Estimates, from a fitted model

Columns: ML-estimated fundamental band gap [eV]; ML-estimated indentation hardness [GPa]; ML-estimated incompressibility [gigapascals]
sodium thallium sulfide (NaTlS₂) = 2.09 0.98 28.2
CeSr₅Se₆O₁₉ = 4.10 3.01 54
Na₀.₉₅Cs₀.₀₅B₃P₂S₁₀ = 3.43 2.33 18.3
S₀.₁₆Tc₁.₈₄O₇ = 2.93 2.22 20.1
P2S3 = 3.11 0.53 13.7
Pr2Sn0.08Ru1.92O7 = 0.32 12.0 177
Cr₁.₆P₀.₄O₃ = 2.69 14.9 156
Hg₂.₉₆Bi₀.₀₄AsSe₄Br = 2.11 0.84 27.8
InP0.98Sb0.02 = 1.30 4.78 68
In₄Zn₅O₄S₇ = 2.67 3.18 79
H₂TeBr₄I₂ = 1.86 0.72 10.1
CuMnCCl₄O = 3.83 1.43 18.2
rubidium gadolinium tin telluride (RbGdSnTe₄) (P2₁2₁2₁) = 1.06 1.36 16.7
Hg2BiInSe5 = 1.39 1.15 35.9
strontium beryllium molybdenum oxide (Sr₂BeMoO₆) = 2.61 9.7 147
Na0.6K0.4CeP2Se6 = 1.91 1.92 27.7
Ca2ZnSe3 = 2.86 1.91 49.1
Mn₂Sb₄O₁₁ = 1.75 5.5 122
Sn₀.₉B₀.₁O₂ = 3.89 11.4 205
lanthanum calcium telluride (La₁.₃Ca₁.₇Te₄) (I-43d) = 1.31 1.92 41.1
GaAs₀.₆₈Sb₀.₃₂ = 0.89 5.7 68
zirconium titanium selenide (Zr₀.₉₅Ti₀.₀₅Se₂) = 0.95 1.66 36.2
CdSe₀.₉₉O₀.₀₁ = 1.70 0.82 53
Hf₀.₈₅Si₀.₁₅O₂ = 6.01 13.7 228
GeO₁.₂S₀.₈ = 4.16 4.86 27.8
Li0.13Na0.87AsSe2 = 1.71 0.85 21.6
ErB66 = 0.92 32.0 203
strontium manganese zirconium oxide (SrMn₀.₉₅Zr₀.₀₅O₃) = 2.38 8.0 135
Ba₂Tb₁.₂B₄.₈H₄O₁₃ = 5.73 4.42 56
lanthanum titanium zirconium sulfide (La₂Ti₀.₁₅Zr₀.₈₅S₅) = 1.77 3.22 75
Ag₃SBr₀.₆I₀.₄ = 1.03 0.55 44.5
Sn₂Cu₂CdMg₂Se₈ = 1.31 2.13 49.7